Machine-learning estimates, not calculations

estimated r2SCAN+rVV10 gives the PdCu₃ (100)/t-ZrO₂ (101) interface (remark: this method failed a lab check: work of separation) an ideal work of separation of 1.2 J/m2.
estimated r2SCAN+rVV10 predicts that the iron platinum (001)/niobium-tin (100) interface has an ideal work of separation of 4.39 J/m2.
estimated r2SCAN+rVV10 gives C2/m Ni3Sn4(100) on Fm-3m Ag(100) an ideal work of separation of 2.03 J/m2.
estimated r2SCAN+rVV10 predicts that P-3m1 CaMg2Sb2(0001) on R-3m Th3N4(0001) has an ideal work of separation of 1.23 J/m2.
estimated r2SCAN+rVV10 predicts that the body-centered cubic tungsten (100)/dinickel boride (211) interface has an ideal work of separation of 5.7 J/m2.
estimated r2SCAN+rVV10 gives the zirconium digermanide (010)/yttrium monoselenide (100) interface an ideal work of separation of 1.99 J/m2.
estimated r2SCAN+rVV10 predicts that the platinum manganese (001)/lithium (110) interface has an ideal work of separation of 2.83 J/m2.
estimated r2SCAN+rVV10 gives the zinc oxide (112̄0)/nickel phosphorus trisulfide (001) interface an ideal work of separation of 0.39 J/m2.
estimated r2SCAN+rVV10 gives the tantalum diboride (0001)/strontium dialuminate (100) interface (remark: this method failed a lab check: work of separation) an ideal work of separation of 1.02 J/m2.
estimated r2SCAN+rVV10 predicts that the calcium sulfide (100)/SrZn₂P₂ (101̄1) interface has an ideal work of separation of 0.83 J/m2.
estimated r2SCAN+rVV10 predicts that P4/nmm ZrS(001) on Pnma Sn2S3(001) (remark: this method failed a lab check: work of separation) has an ideal work of separation of 0.68 J/m2.
estimated r2SCAN+rVV10 gives the chromium (110)/lanthanum oxybromide (001) interface (remark: this method failed a lab check: work of separation) an ideal work of separation of 0.59 J/m2.
estimated r2SCAN+rVV10 predicts that the chromium aluminum carbide (0001)/scandium monosulfide (100) interface has an ideal work of separation of 2.42 J/m2.
estimated r2SCAN+rVV10 predicts that Fm-3m VN(100) on P4/nmm TmOI(001) (remark: this method failed a lab check: work of separation) has an ideal work of separation of 0.45 J/m2.
estimated r2SCAN+rVV10 gives the barium calcium tungstate (001)/lanthanum yttrium oxide (100) interface an ideal work of separation of 1.28 J/m2.
estimated r2SCAN+rVV10 predicts that the sodium (110)/boron oxide (011̄1) interface (remark: this method failed a lab check: work of separation) has an ideal work of separation of 0.55 J/m2.
estimated r2SCAN+rVV10 predicts that the potassium (111)/barium fluoride (111) interface (remark: this method failed a lab check: work of separation) has an ideal work of separation of 0.27 J/m2.
estimated r2SCAN+rVV10 predicts that the TiAlN₂ (001) [rock salt (100)]/TlAsS₂ (001) interface (remark: this method failed a lab check: work of separation) has an ideal work of separation of 1.43 J/m2.
estimated r2SCAN+rVV10 gives the platinum manganese (101)/tantalum disilicide (0001) interface an ideal work of separation of 3.93 J/m2.
estimated r2SCAN+rVV10 gives the zirconium carbide (100)/LaMg (100) interface an ideal work of separation of 1.81 J/m2.
estimated r2SCAN+rVV10 predicts that the beryllium (0001)/scandium trialuminide (111) interface has an ideal work of separation of 2.69 J/m2.
estimated r2SCAN+rVV10 gives Fm-3m Pd(110) on Fm-3m ThP(100) an ideal work of separation of 3.41 J/m2.
estimated r2SCAN+rVV10 gives the nickel disilicide (111)/cesium (110) interface an ideal work of separation of 1 J/m2.
estimated r2SCAN+rVV10 predicts that the Sc₃InN (110)/indium arsenide (110) interface (remark: this method failed a lab check: work of separation) has an ideal work of separation of 2.2 J/m2.
estimated r2SCAN+rVV10 predicts that the copper (110)/lanthanum oxyselenide (0001) interface (remark: this method failed a lab check: work of separation) has an ideal work of separation of 1.34 J/m2.
estimated r2SCAN+rVV10 gives the Cu₃Sn (100)/KAgO (101) interface (remark: this method failed a lab check: work of separation) an ideal work of separation of 0.72 J/m2.
estimated r2SCAN+rVV10 predicts that the copper cadmium tin sulfide (001)/tin dioxide (100) interface has an ideal work of separation of 0.37 J/m2.
estimated r2SCAN+rVV10 predicts that the diplatinum silicide (101)/terbium (101̄1) interface has an ideal work of separation of 3.72 J/m2.
estimated r2SCAN+rVV10 gives the chromium monoboride (111)/tantalum diantimonide (001) interface an ideal work of separation of 3.63 J/m2.
estimated r2SCAN+rVV10 predicts that the thorium monoselenide (100)/calcium hydride bromide (001) interface (remark: this method failed a lab check: work of separation) has an ideal work of separation of 0.3 J/m2.
estimated r2SCAN+rVV10 predicts that the scandium diboride (101̄1)/cadmium metaarsenate (101̄0) interface (remark: this method failed a lab check: work of separation) has an ideal work of separation of 4.21 J/m2.
estimated r2SCAN+rVV10 gives P42/n Zr3Ge(100) on P63/mmc MoS2(0001) (remark: this method failed a lab check: work of separation) an ideal work of separation of 1.66 J/m2.